Machine-learning estimates for possibly hypothetical materials

ML-r2SCAN gives CaNb5Al7Rh6 (P-4m2, #115) a highest plasma frequency of 2.51 eV. ML-r2SCAN predicts that Sc4Ni (I4/m, #87) has a highest plasma frequency of 3.00 eV. ML-r2SCAN gives La7Al6Sn3Ru4 (P31m, #157) a highest plasma frequency of 2.03 eV. ML-r2SCAN gives YCrGa5Ni32 (P4/mmm, #123) a highest plasma frequency of 2.86 eV. ML-r2SCAN predicts that Ba2NiRhIn4 (Amm2) has a highest plasma frequency of 3.97 eV. ML-r2SCAN predicts that La2RhPtN (P4/mmm, #123) has a highest plasma frequency of 4.74 eV. ML-r2SCAN predicts that YAu4Tm6 (P-6m2, #187) has a highest plasma frequency of 2.84 eV. ML-r2SCAN gives Er4Zn12Ga4Ge3P9 (P-62m, #189) a highest plasma frequency of 3.30 eV. ML-r2SCAN predicts that Sc4CoNi2Pd (R-3m, #166) has a highest plasma frequency of 4.14 eV. ML-r2SCAN gives DyZr3N2 (P21/c) a highest plasma frequency of 2.93 eV. ML-r2SCAN gives Ca4Co3Ag (P4/mmm, #123) a highest plasma frequency of 3.23 eV. ML-r2SCAN predicts that Mg2Pd3In2 (R-3m, #166) has a highest plasma frequency of 6.47 eV.